Crystal, Symmetry, Case, Method, Result
tetragonal CsNa3Mg4Cl6F6, P41, -, ML-r²SCAN, cell volume per atom 18 Å3/atom
triclinic CsLi3H2C5O6, P-1, "neutral Cs monovacancy (V_Cs), Cs-rich chemical potentials", ML-r²SCAN, Δμ_tot 1.0 μB